Machine-learning estimates, not calculations

monoclinic ZrO2, complex of I on the O sublattice and a single Si atom replacing Zr at nearest-neighbour separation; ML-HSE06 (remark: shallow levels aren't counted); CBM-referenced depth of ε(+3/+1) 4.39 eV
quartz-type GeO2, single As atom replacing O and S occupying one O site side by side; surrogate HSE06 (remark: shallow levels aren't counted); charge transition level (+1/0) below the conduction band minimum 2.41 eV
α-Al2O3, Hf_Al-Se_O pair; ML-predicted HSE06 (remark: shallow levels aren't counted); charge transition level (+4/+3) below the conduction band minimum 8.04 eV
beta-Ga2O3, Sr on Ga's site next to a vacancy of Ga; ML-predicted HSE06 (remark: shallow levels aren't counted); -1/-2 level below the conduction band minimum 1.97 eV
cuprite Cu2O, Zn_Cu substitutional defect and one Ni atom in place of a host Cu atom on neighbouring sites; ML-predicted HSE06 (remark: shallow levels aren't counted); CBM-referenced depth of ε(+2/+1) 2.02 eV
monoclinic HfO2, nearest-neighbor pair of interstitial Be and Te replacing an O atom; surrogate HSE06 (remark: shallow levels aren't counted); +6/+4 transition level relative to the CBM (downward) 4.76 eV
cubic Sc2O3, Ga in place of one O atom next to a N_O substitution; surrogate HSE06 (remark: shallow levels aren't counted); energy of the -3/-4 transition below the conduction band bottom 0.2 eV
4H-SiC, S-on-C substitution paired with Mg substituting for Si at nearest-neighbour distance; ML-estimated HSE06 (remark: shallow levels aren't counted); +1/0 thermodynamic level below the CBM 2.8 eV